compound; space group; method; remark; result
Hf₉C₆As₄; P3̄m1, trigonal; ML-PBEsol; -; shear modulus 114 GPa
Rh in Cu at 700 K; -; ML-r²SCAN; -; free energy of segregation to grain boundaries -0.1 eV
Tl8Au3Br4; C2/m; ML-HSE06; -; predicted band gap 0.0 eV
crystalline HfNbN₂/a-SiO₂ interface; -; ML-r²SCAN; "a learned potential made the glass; this method failed a lab check"; effective work function 4.7 eV
non-crystalline Lu₂O₃-La₂O₃-Al₂O₃ (molar ratio 64:29:7); -; ML-r2SCAN+rVV10; a learned potential made the glass; density 7.9 g/cm³
K₀.₅Na₀.₅TaO₃/KTa₀.₂₅Nb₀.₇₅O₃, strained to BaSn₀.₅Ge₀.₅O₃ (001); -; an ML model of a dielectric-dependent hybrid+SOC; this method failed a lab check; hole barrier from the first layer into the second -0.1 eV
InGaAs (In content 37.5%)/SiGe (Ge content 96.875%), strained to Al₀.₉₃₇₅Ga₀.₀₆₂₅As (001); -; ML-HSE06+SOC; this method failed a lab check; hole barrier from the first layer into the second -0.4 eV
niobium phosphide (001) (I4₁md)/hafnium trisulfide (001) (P2₁/m) Schottky contact; -; ML-r2SCAN+rVV10 with HSE06 band edges; this method failed a lab check; electron barrier 0.1 eV